AlGaMn2Se4 in #82 / ML-r2SCAN+rVV10 / G-modulus 15.0 GPa
PbCu2Zn8Hf3 in #107 / ML-DFT (r2SCAN) / G-modulus 51 GPa
Ca6Zr2Cr2SiHN10 in R-3 / ML-DFT (r2SCAN) / G-modulus 95 GPa
Rb6Li2MnW6O24·12H2O in R-3m / ML-r2SCAN+U / G-modulus 11.6 GPa
V3Ge3Rh10 in #62 / ML-DFT (r2SCAN) / G-modulus 93 GPa
GaMn4Nb5 in #123 / ML-DFT (r2SCAN) / G-modulus 84 GPa
ErYSeO6 in P312 / ML-r2SCAN+rVV10 / G-modulus 77 GPa
ZnCu2P8 in #14 / ML-DFT (r2SCAN) / G-modulus 47.8 GPa
Sr4SbAsO in I4mm / ML-DFT (r2SCAN) / G-modulus 30.4 GPa
Zn2Au3Y in #62 / ML-DFT (r2SCAN) / G-modulus 25.8 GPa
Np2AgLi3S6 in #12 / ML-DFT (r2SCAN) / G-modulus 23.2 GPa
PdAl2O4 in I-42d / ML-DFT (r2SCAN) / G-modulus 50 GPa
Ti10RbO3N8 in #166 / ML-r2SCAN+U+rVV10 / G-modulus 97 GPa
FeCo3Sr2Ge4 in #115 / ML-DFT (r2SCAN) / G-modulus 48.7 GPa
Y2H32SeN18O24 in #2 / ML-r2SCAN+rVV10 / G-modulus 11.3 GPa
SnGa3Sr4 in #156 / ML-DFT (r2SCAN) / G-modulus 21.3 GPa
double perovskite IrCaBa2O6 / ML-DFT (r2SCAN) / G-modulus 65 GPa
CdNaKP2O7 in #14 / ML-DFT (r2SCAN) / G-modulus 24.6 GPa
Ga2Mg3As4 in #58 / ML-DFT (r2SCAN) / G-modulus 32.8 GPa
Y4InSi3AgAu4 in #10 / ML-DFT (r2SCAN) / G-modulus 45.9 GPa
SnMgTlCsO4 in #161 / ML-r2SCAN+rVV10 / G-modulus 16.8 GPa
PtCrAl6Sc2La2C8 in #115 / ML-DFT (r2SCAN) / G-modulus 92 GPa
In2VAl2MgF12 in #31 / ML-r2SCAN+rVV10 / G-modulus 20.1 GPa
Cu(HSO4)2 in P21/c / ML-r2SCAN+U / G-modulus 18.3 GPa
Co13Ti32As13 in #156 / ML-DFT (r2SCAN) / G-modulus 83 GPa
In3Be4Ca2Rb3F24 in #12 / ML-DFT (r2SCAN) / G-modulus 21.6 GPa
BiIn2Ce in #123 / ML-DFT (r2SCAN) / G-modulus 27.7 GPa
Au2NiLa5 in #55 / ML-r2SCAN+rVV10 / G-modulus 13.5 GPa
Y5La3O12 in #13 / ML-DFT (r2SCAN) / G-modulus 55 GPa
La3Ni8Ag in R3m / ML-DFT (r2SCAN) / G-modulus 36.2 GPa
TiCrCa2O6 in #14 / ML-r2SCAN+U / G-modulus 112 GPa
SrGaAgRh2F12 in P312 / ML-DFT (r2SCAN) / G-modulus 16.9 GPa